ML estimates for known or invented materials (not calculations)

[ML-r²SCAN+rVV10] YBi3Te6 (R-3m), Te and Bi on each other's sites, charge: 0: antisite pair formation energy (nearby sites) = 1.87 eV
[ML-r2SCAN meta-GGA] AgHg2InTe4 (I-42m, tetragonal), (001) face: valence band maximum below the vacuum level = 5.26 eV
[ML-r2SCAN meta-GGA] Zr4GaC2 (Cmcm, orthorhombic) (remark: without LO-TO splitting): ω_max(Γ) = 558 cm^-1
[ML-r²SCAN+rVV10 with HSE06 band edges] cubic V3Sn(100) contact on orthorhombic SnS(001) (remark: this method failed a lab check): φ_Bn = 0.71 eV
[ML-HSE06 + spin-orbit coupling] MgSe/In0.0625Al0.8125Ga0.125As0.1875Sb0.8125 on Al0.8125Ga0.1875Sb(001) (remark: this method failed a lab check): CBM of In0.0625Al0.8125Ga0.125As0.1875Sb0.8125 relative to MgSe = 0.20 eV
[ML-HSE06 hybrid DFT] Ba2IrNdN (P4/mmm) (remark: 4f levels left out): estimated band gap E_g = 0.00 eV
[ML-r2SCAN meta-GGA] SrCa2 (Immm, orthorhombic): bulk modulus B = 15.1 GPa
[ML-r2SCAN meta-GGA] Na4ScTl2WAuO9 (P-1), (010) surface: surface formation energy = 0.31 J/m2
[ML-r²SCAN+U] AlTc2Ni2BiMoO12 (Pna2_1, orthorhombic), at T = 300 K: lattice contribution to thermal conductivity in the isotopically pure limit = 2.77 W/m·K
[ML-r2SCAN meta-GGA] W2AlSi3 (P4mm, tetragonal): plasma energy ħω_p = 3.73 eV
[ML-r2SCAN meta-GGA] melt-quenched amorphous (SiO2)0.544(MgO)0.344(Y2O3)0.111 (remark: a learned potential made the glass): estimated gap with tail states = 4.50 eV
[ML-r²SCANh] KTaOCl4 (C2, monoclinic): optical dielectric constant = 3.11
[ML-r2SCAN meta-GGA] CoNi2PtRh2W2 (I-4m2, tetragonal): shear elastic modulus = 121 GPa
[ML-RPBE] MnCo3Ni3B3 (P6_3mc, hexagonal), (21-30) face: WF = 4.39 eV
[ML-r2SCAN meta-GGA] NbW6Mo3 (P2_1/m, monoclinic), neutral vacant tungsten site, in the tungsten-rich limit: E_form = 3.18 eV
[ML-r2SCAN meta-GGA] HfInZnPd (P4mm, tetragonal): plasma energy ħω_p = 4.76 eV
[ML-r²SCAN with HSE06's shift] melt-quenched amorphous (SiO2)0.723(TiO2)0.188(La2O3)0.047(HfO2)0.042 (remark: a learned potential made the glass; this method failed a lab check): estimated Tauc gap energy E_T = 4.74 eV
[ML-r2SCAN meta-GGA] MgV2CdInAsS5 (P1, triclinic): ΔH_f = -0.94 eV per atom
[ML-r2SCAN meta-GGA] distrontium silicide (Sr2Si) (Pnma, orthorhombic), (100) face, from the bulk band edges: valence band maximum below the vacuum level = 2.23 eV
[ML-r2SCAN meta-GGA] BaNi2Hf2O7 (I4/mmm, tetragonal): static dielectric constant κ = 27.7
[ML-r²SCAN+rVV10] ZrAg3B3Se4S4 (P4/mnc, tetragonal): ΔH_f = -0.45 eV per atom
[ML-r²SCAN+rVV10] HfAs3 (P2_1/m, monoclinic), (100) face: surface formation energy = 0.79 J/m2
[ML-HSE06 hybrid DFT] zirconium(IV) oxide (ZrO2) (P2_1/c, monoclinic), (010) face, from the bulk band edges: valence band maximum below the vacuum level = 8.31 eV
[ML-RPBE] ZrGaSb (Fdd2, orthorhombic), (151) face: RPBE ΔE_ads(*H) = -0.29 eV
[ML-r²SCAN+rVV10] fluorite-structured CeO2(110)/Sb(0001) interface (remark: this method failed a lab check): work of separation W_sep = 0.42 J/m2
[ML-r²SCAN+U] Cu3MgIn8O16 (P-4m2, tetragonal): shear elastic modulus = 57 GPa
[ML-HSE06 hybrid DFT] KCd2InS4 (Pmn2_1, orthorhombic), indium on the cadmium site (remark: further charges may be stable): (+/0) defect level above the top of the valence band = 2.46 eV
[ML-HSE06 hybrid DFT] amorphous As64La26Y10 oxide (remark: a learned potential made the glass): estimated gap with tail states = 4.85 eV
[ML-HSE06 hybrid DFT] As2Te3 (C2/m), (201) surface, from the bulk band edges: valence band maximum below the vacuum level = 5.04 eV
[ML-r²SCAN+rVV10] cubic TaN(100) with a TiSi2(001) [Fddd] overlayer (remark: this method failed a lab check): work of separation W_sep = 2.83 J/m2
[ML-r2SCAN meta-GGA] ω-hafnium metal, isolated Zr solute atom: E_sol relative to the pure solute element = 0.09 eV
[ML-r2SCAN meta-GGA] Na2PuO3 (Immm, orthorhombic), (101) face: surface formation energy = 0.76 J/m2